# ML estimates for known or invented materials

orthorhombic Ag$_2$SnGeS$_4$ in Pmn2$_1$, orthorhombic, N$_{\mathrm{S}}$ defect by ML-DD-RSH-CAM (remark: further charges may be stable) => trap level E$_t$ − E$_v$ (0/+) 0.24 eV
rhombohedral RbGdTe$_2$ in R$\bar{3}$m, rhombohedral, Te$_{\mathrm{i}}$ defect, in the growth that favours it most by ML-r2SCAN+rVV10 with HSE06 band edges (remark: further charges may be stable) => formation energy ΔE$_f$ with the Fermi level at the center of the bandgap 1.77 eV
amorphous Ge13Sb10Te69Se8 by an ML model of a learned potential => ρ 5.51 g/cc
orthorhombic Sr$_2$MgCrO$_5$ in Cmc2$_1$, orthorhombic by ML-r²SCAN => electron band mass 7.5 m0
Fm$\bar{3}$m Li$_2$Te (111)/Pn$\bar{3}$m SiC$_2$N$_4$ (111) junction by ML-r2SCAN+rVV10 with HSE06 band edges => hole barrier from the film into the substrate 1.88 eV
Zr (0001) on a BeO (10$\bar{1}$0) (wurtzite type) substrate by ML-r2SCAN+rVV10 (remark: this method failed a lab check) => ideal work of separation (W$_{sep}$) 1.26 J/m²
K2AcBiS4 in P2/m, #10 by ML-r2SCAN+rVV10 => electron band mass 0.43 m0
ErSb in contact with ZnTe (001) by ML-r2SCAN with HSE06 band edges (remark: this method failed a lab check; 4f levels left out) => Schottky barrier Φ$_n$ 1.01 eV
orthorhombic NaTl$_3$S$_5$ in Pbam, orthorhombic by ML-r²SCAN => enthalpy of formation -0.41 eV atom⁻¹
ZnTe/In0.25Al0.75Sb on AlSb(001) by ML-HSE06 with spin–orbit coupling (remark: this method failed a lab check) => hole barrier from the first layer into the second layer -0.46 eV
HfO(CO3) in P21/c, (001) surface by ML-r²SCAN => ionization energy 8.01 eV
monoclinic SrH$_2$Mo$_4$O$_{14}$ in P2$_1$/c, monoclinic by ML-r2SCAN+rVV10 => electron band mass 5.3 m0
Sn$_{0.85}$Ba$_{0.15}$O$_{1.85}$ glass by ML-r2SCAN+rVV10 (remark: a learned potential made the glass) => E 102 GPa
InAs0.875Sb0.125/Al0.3125Ga0.6875As0.9375Sb0.0625 on In0.875Al0.125As(001) by ML-HSE06 with spin–orbit coupling (remark: this method failed a lab check) => electron barrier from the first layer into the second layer 0.51 eV
orthorhombic Mg$_2$GeO$_4$ in Imma, orthorhombic, at 300 K by ML-r²SCAN => lattice thermal conductivity without isotope scattering 21.2 W/m-K
tetragonal HfZrV$_2$As$_2$ in I4mm, tetragonal by ML-r²SCAN => plasma frequency 3.36 eV
tetragonal TaPd$_5$Al$_2$ in I4/mmm, tetragonal by ML-r²SCAN => bulk modulus 194 GPa
monoclinic CsNSe$_2$O$_4$F$_2$ in Cc, monoclinic by ML-r²SCAN => m$_h$* 8.6 m0
cubic GaNi$_{27}$Si$_{26}$(110) surface in Pm$\bar{3}$m, cubic by ML-PBEsol => vacuum work function 4.76 eV
tetragonal FeCoIr$_2$(111) surface in I$\bar{4}$m2, tetragonal by ML-r²SCAN => vacuum work function 4.81 eV
rhombohedral NaPaP$_2$ in R$\bar{3}$m, rhombohedral, Se$_{\mathrm{P}}$ defect by ML-HSE06 (remark: further charges may be stable) => trap level E$_t$ − E$_v$ (0/+) 1.62 eV
monoclinic Ca$_3$Si$_2$O$_7$ in P2$_1$/c, monoclinic, H$_{\mathrm{i}}$ defect by an ML model of the study of a defect (r2SCAN, against HSE06's band edges) (remark: further charges may be stable) => mid-gap defect formation energy in the most favourable chemical-potential limit 1.16 eV
rhombohedral ThAg$_3$Te$_3$ in R$\bar{3}$, rhombohedral by ML-r²SCAN => static relative permittivity 18.6
Cd in Pt at 600 K by ML-r²SCAN => free energy change per solute atom on segregation from the bulk to grain boundaries -0.20 eV
Si$_{0.54}$Sc$_{0.32}$Mg$_{0.14}$O$_x$N$_y$ glass (N/(N+O) = 0.23) by ML-r²SCAN (remark: a learned potential made the glass) => E$_{form}$ -2.69 eV atom⁻¹
tetragonal Be$_3$ZnGa$_2$Sb$_6$S$_{16}$ in P$\bar{4}$2m, tetragonal by ML-r²SCAN => enthalpy of formation -0.60 eV atom⁻¹
crystalline W$_3$Mo on top of amorphous ZrO$_2$, with 2 O/nm² at the interface by ML-r²SCAN (remark: a learned potential made the glass) => unrelaxed W$_{sep}$ 3.18 J/m²
β-In$_{0.5}$Ga$_{1.5}$O$_3$/β-Al$_{0.25}$Ga$_{1.75}$O$_3$ heterojunction, ($\bar{2}$01) orientation, at the in-plane lattice constant of β-Ga$_2$O$_3$ by an ML model of a dielectric-dependent hybrid with spin–orbit coupling (remark: this method failed a lab check) => electron barrier from the first layer into the second layer 0.35 eV
film of P$\bar{3}$m1 NiTe$_2$ (0001) on I23 Bi$_{12}$GeO$_{20}$ (110) by ML-r2SCAN+rVV10 with HSE06 band edges (remark: this method failed a lab check) => Schottky barrier Φ$_n$ 1.62 eV
Ge$_{0.875}$Sn$_{0.125}$/Hg$_{0.25}$Mg$_{0.75}$S heterojunction, (110) orientation, at the in-plane lattice constant of Si$_{0.25}$Ge$_{0.75}$ by ML-HSE06 with spin–orbit coupling (remark: this method failed a lab check) => hole barrier from the first layer into the second layer 2.47 eV
triclinic NaLiAsPN$_4$ in P1, triclinic, neutral Vac$_{\mathrm{Na}}$ defect, Na-rich by ML-r²SCAN => formation enthalpy 3.65 eV
monoclinic ScIn$_2$AlS$_6$ in C2/c, monoclinic by ML-r2SCAN+rVV10 => m$_h$* 1.19 m0